Estimated by a model fitted to DFT

According to ML-estimated r2SCAN+rVV10, a cobalt disilicide (110)/potassium chloride (110) stack (remark: this method failed a lab check: work of separation) has an ideal work of separation (W_sep) of 0.45 J m-2.

At the ML-estimated r2SCAN+rVV10 level, a lead sulfide (100)/sodium peroxide (10-10) stack shows an ideal work of separation (W_sep) of 0.82 J m-2.

According to ML-estimated r2SCAN+rVV10, a c-BN (111)B/RbLaS₂ (0001) stack has an ideal work of separation (W_sep) of 0.27 J m-2.

At the ML-estimated r2SCAN+rVV10 level, a germanium (111)/indium(I) iodide (010) stack shows an ideal work of separation (W_sep) of 0.76 J m-2.

At the ML-estimated r2SCAN+rVV10 level, a Ba₂OTe (001)/scandium tantalate (010) stack shows an ideal work of separation (W_sep) of 0.96 J m-2.

At the ML-estimated r2SCAN+rVV10 level, a rhombohedral lanthanum aluminate (01-12)/bismuth dioxide (100) stack shows an ideal work of separation (W_sep) of 2.47 J m-2.

At the ML-estimated r2SCAN+rVV10 level, a silicon ditelluride (01-11)/Sc₃InN (110) stack shows an ideal work of separation (W_sep) of 2.15 J m-2.

According to ML-estimated r2SCAN+rVV10, an YAg (111)/iron diarsenide (001) stack (remark: this method failed a lab check: work of separation) has an ideal work of separation (W_sep) of 2.99 J m-2.

According to ML-estimated r2SCAN+rVV10, a boron arsenide (110)/silver oxide (110) stack has an ideal work of separation (W_sep) of 1.35 J m-2.

According to ML-estimated r2SCAN+rVV10, P-62m Pd2Ge(10-10) on I4/m Nb4N5(001) has an ideal work of separation (W_sep) of 2.1 J m-2.

According to ML-estimated r2SCAN+rVV10, a diyttrium carbide (0001)/indium (110) stack has an ideal work of separation (W_sep) of 2.23 J m-2.

At the ML-estimated r2SCAN+rVV10 level, I4/mmm Gd2BiO2(101) on I41md NbP(001) shows an ideal work of separation (W_sep) of 2.4 J m-2.

At the ML-estimated r2SCAN+rVV10 level, a rhodium monotelluride (10-10)/scandium vanadate (101) stack (remark: this method failed a lab check: work of separation) shows an ideal work of separation (W_sep) of 0.35 J m-2.

According to ML-estimated r2SCAN+rVV10, an iron platinum (001)/hexagonal lanthanum (0001) stack has an ideal work of separation (W_sep) of 3.55 J m-2.

According to ML-estimated r2SCAN+rVV10, a bismuth dioxide (100)/CaPdF₆ (01-12) stack has an ideal work of separation (W_sep) of 0.4 J m-2.

At the ML-estimated r2SCAN+rVV10 level, a FeCo (110)/magnesium ditelluride (110) stack (remark: this method failed a lab check: work of separation) shows an ideal work of separation (W_sep) of 1.79 J m-2.

According to ML-estimated r2SCAN+rVV10, an AlGaN₂ (010) [wurtzite (10-10)]/tantalum borate (110) stack has an ideal work of separation (W_sep) of 1.13 J m-2.

According to ML-estimated r2SCAN+rVV10, a hexagonal gallium nitride (10-10)/calcium oxide (100) stack has an ideal work of separation (W_sep) of 1.04 J m-2.

According to ML-estimated r2SCAN+rVV10, a nickel (111)/technetium (10-11) stack has an ideal work of separation (W_sep) of 5.23 J m-2.

According to ML-estimated r2SCAN+rVV10, Fm-3m ZrN(100) on Fm-3m ErAs(100) has an ideal work of separation (W_sep) of 1.37 J m-2.

At the ML-estimated r2SCAN+rVV10 level, an YPt₃ (100)/thorium mononitride (100) stack shows an ideal work of separation (W_sep) of 3.67 J m-2.

According to ML-estimated r2SCAN+rVV10, P63/mmc Pt2B(0001) on I4/mcm CuAl2(101) has an ideal work of separation (W_sep) of 3.85 J m-2.

At the ML-estimated r2SCAN+rVV10 level, Pnma PdSi(101) on P63/mmc Er(10-10) shows an ideal work of separation (W_sep) of 3.46 J m-2.

At the ML-estimated r2SCAN+rVV10 level, a nickel nitride (0001)/HfGeTe₄ (010) stack (remark: this method failed a lab check: work of separation) shows an ideal work of separation (W_sep) of 1.47 J m-2.